Provenance: each value below was estimated by a machine-learned model emulating the named method, and none was calculated or measured. Some random noise has been added.

What does surrogate HSE06 give for the binding energy (positive if they attract) (between neutral defects) of the aluminum–scandium complex ($\mathrm{Al_{B}}$–$\mathrm{Sc_{i}}$) in h-boron nitride? about 2.43 eV.
For the separation energy per unit area (after relaxation, impurity kept on the side that minimizes the energy) of Cu (111)/LaScO₃ (100) with C impurities at 1.1e15 cm⁻² between film and substrate (remark: this method failed a lab check: a work of adhesion's change between two substrates), surrogate r²SCAN+rVV10 yields 1.0 J m⁻².
Method: surrogate r²SCAN+rVV10; property: work of separation (relaxed separated slabs minus the joined interface, per unit area, with the impurity on its preferred side); structure: La₂SiO₅ (100) coated with Mo (110), with 10.5 atoms/nm² of B at the boundary (remark: this method failed a lab check: a work of adhesion's change between two substrates); value: 1.6 J m⁻².
In the surrogate r²SCAN description of B-terminated ZrB₂ (0001) coated with Cu (111), with F at an areal density of 13.2 nm^-2 at the boundary (remark: not checked against measurements), the work of separation (relaxed separated slabs minus the joined interface, per unit area, with the impurity on its preferred side) is 0.45 J m⁻².
Note on Hfᵢ-Niᵢ in rutile GeO₂ (P4₂/mnm): binding energy (positive if they attract) (between neutral defects) with surrogate HSE06 is about -0.1 eV.
In surrogate HSE06, the binding energy (neutral pair from neutral constituents, isolated defects minus complex) associated with an interstitial Pt atom neighboring a substitutional Ta dopant in Si is 2.7 eV.
What does surrogate HSE06 give for the association energy (neutral defects, > 0 is attractive) of a Se-on-As substitution complexed with a Ba-on-In substitution (Se(As)–Ba(In)) in CuAu-I ordered In0.5Ga0.5As (alloy with ordered site occupancy)? about 1.42 eV.
For reference, the surrogate r²SCAN+rVV10 relaxed adhesion energy (work per area to split the interface, minimized over which surface keeps the impurity) for the Pd (111)/NbN (001) interface after the addition of 4.1e14 N atoms per square centimetre (remark: this method has passed no lab check, and failed one on pairs that react) is 2.66 J m⁻².
The surrogate HSE06 value of the E_bind (neutral pair from neutral constituents, > 0 is attractive) for Ti_i–P_Te in cubic CdTe is 2.5 eV.
